Properties predicted by machine learning for materials that may not exist (not first-principles results).

amorphous Ge54Bi25Se21; ML-r²SCAN with HSE06's shift (remark: a learned potential made the glass; this method failed a lab check); predicted Tauc band gap: 0.42 eV